# Values estimated by a neural network for real and hypothetical materials

## SnGe<sub>3</sub>Se<sub>4</sub> in #140
ML-r2SCAN+rVV10 results
estimated bandgap energy: 0.16 eV

## In<sub>0.5</sub>Ga<sub>0.5</sub>As/In<sub>0.3125</sub>Al<sub>0.6875</sub>As<sub>0.6875</sub>P<sub>0.3125</sub> heterostructure (substrate: GaSb(001))
ML-HSE06 + spin-orbit coupling results
remark: this method failed a lab check
band offset VBM(first layer) − VBM(second layer): 0.31 eV

## LaMoO<sub>4</sub>Cl in #12, neutral O vacancy (VO), O-rich conditions
ML-DFT (r2SCAN) results
defect formation energy: 5.07 eV

## Mn in P63/mmc, dilute Ge solute
ML-DFT (r2SCAN) results
ΔH<sub>sol</sub> (elemental solute reference): -0.55 eV